Estimates for ideal, clean interfaces

estimated r²SCAN+rVV10 run on hexagonal nickel antimonide (101̄1)/cubic HfIr₃ (100) finished: work of separation (WoS) = 4.08 J/m^2
estimated r²SCAN+rVV10 run on CuAu (101) on a silicon carbide (110) (zinc blende type) substrate (remark: this method failed its lab check) finished: interfacial cleavage energy = 2.51 J/m^2
estimated r²SCAN+rVV10 run on orthorhombic nickel monoboride (010)/cubic ScPt₃ (100) finished: work of separation (WoS) = 3.41 J/m^2
estimated r²SCAN+rVV10 run on cubic potassium fluoride (100)/rhombohedral barium hexafluorostannate (101̄0) finished: work of separation (WoS) = 0.36 J/m^2
estimated r²SCAN+rVV10 run on P213 RhSi(100) on I41/amd YPO4(110) (remark: this method failed a lab check: work of separation) finished: work of separation (WoS) = 0.63 J/m^2
estimated r²SCAN+rVV10 run on Tl(0001) on ScN(001) (rock salt structure) (remark: this method failed its lab check) finished: interfacial cleavage energy = 0.67 J/m^2
estimated r²SCAN+rVV10 run on tetragonal AlInAs₂ (112) [zincblende (110)]/orthorhombic iron diphosphide (101) finished: work of separation (WoS) = 1.53 J/m^2
estimated r²SCAN+rVV10 run on cubic rhodium (111)/trigonal CaZn₂P₂ (0001) (remark: this method failed a lab check: work of separation) finished: work of separation (WoS) = 2.53 J/m^2
estimated r²SCAN+rVV10 run on hexagonal rhenium (0001)/tetragonal Ca₄Sb₂O (001) (remark: this method failed a lab check: work of separation) finished: work of separation (WoS) = 1.7 J/m^2
estimated r²SCAN+rVV10 run on cubic TmIn₃ (110)/cubic scandium dodecaboride (110) finished: work of separation (WoS) = 2.61 J/m^2
estimated r²SCAN+rVV10 run on cubic niobium nitride (100)/cubic niobium monoxide (100) finished: work of separation (WoS) = 4.2 J/m^2
estimated r²SCAN+rVV10 run on R-3m B6O(01-12) on Cmc21 Bi2GeO5(100) finished: work of separation (WoS) = 3.01 J/m^2
estimated r²SCAN+rVV10 run on tetragonal dizirconium silicide (001)/tetragonal iridium oxide (100) finished: work of separation (WoS) = 6.38 J/m^2
estimated r²SCAN+rVV10 run on tantalum nitride (101̄0) [P6̄m2]/cubic MgAu (100) finished: work of separation (WoS) = 2.22 J/m^2
estimated r²SCAN+rVV10 run on hexagonal magnesium (0001)/silicon carbide (110) [F4̄3m] (remark: this method failed a lab check: work of separation) finished: work of separation (WoS) = 2.37 J/m^2
estimated r²SCAN+rVV10 run on zinc (0001) on a Mo-terminated A15-type trimolybdenum silicide (001) substrate (remark: this method has passed no lab check, and failed one on pairs that react) finished: interfacial cleavage energy = 2.98 J/m^2
estimated r²SCAN+rVV10 run on I-42m V3S(110) on F-43m GaN(110) (remark: this method failed a lab check: work of separation) finished: work of separation (WoS) = 2.53 J/m^2
estimated r²SCAN+rVV10 run on cubic LaPt₂ (111)/tantalum nitride (101̄0) [P6̄m2] finished: work of separation (WoS) = 2.35 J/m^2
estimated r²SCAN+rVV10 run on Cmcm Y3Ge4(001) on P42/mnm CoF2(100) (remark: this method failed a lab check: work of separation) finished: work of separation (WoS) = 1.72 J/m^2
estimated r²SCAN+rVV10 run on hexagonal Sc₅Si₃ (0001)/cubic MgAu (111) finished: work of separation (WoS) = 3 J/m^2
estimated r²SCAN+rVV10 run on orthorhombic beryllium silicon nitride (010)/monoclinic HgCdO₂ (111̄) finished: work of separation (WoS) = 2.43 J/m^2
estimated r²SCAN+rVV10 run on cubic tantalum (110)/orthorhombic dicobalt silicide (001) finished: work of separation (WoS) = 4.73 J/m^2
estimated r²SCAN+rVV10 run on tetragonal tantalum phosphide (001)/hexagonal lutetium (101̄1) finished: work of separation (WoS) = 4.5 J/m^2
estimated r²SCAN+rVV10 run on cubic praseodymium hexaboride (111)/orthorhombic Ru₂Si (010) finished: work of separation (WoS) = 2.84 J/m^2
estimated r²SCAN+rVV10 run on cubic nickel (110)/tetragonal Cu₂CdGeTe₄ (001) (remark: this method failed a lab check: work of separation) finished: work of separation (WoS) = 1.91 J/m^2
estimated r²SCAN+rVV10 run on orthorhombic ZrPtGe (001)/cubic Co₂MnGa (110) finished: work of separation (WoS) = 3.52 J/m^2
estimated r²SCAN+rVV10 run on antimony (0001) on a fluorite-type barium fluoride (111) substrate (remark: this method failed a lab check: a work of adhesion's change between two substrates) finished: interfacial cleavage energy = 0.23 J/m^2
estimated r²SCAN+rVV10 run on Ce(111) on CaF2(111) (fluorite structure) (remark: this method failed a lab check: a work of adhesion's change between two substrates) finished: interfacial cleavage energy = 0.66 J/m^2
estimated r²SCAN+rVV10 run on cubic VRh₃ (100)/cubic lutetium nitride (100) (remark: this method failed a lab check: work of separation) finished: work of separation (WoS) = 2.39 J/m^2
estimated r²SCAN+rVV10 run on tetragonal TaMoN (001)/cubic lanthanum tristannide (100) finished: work of separation (WoS) = 1.44 J/m^2
estimated r²SCAN+rVV10 run on In(101) on Si2N2O(110) (sinoite structure) (remark: this method failed its lab check) finished: interfacial cleavage energy = 1.11 J/m^2
estimated r²SCAN+rVV10 run on R-3m Ba2NF(0001) on Pm-3m KZnF3(100) finished: work of separation (WoS) = 0.91 J/m^2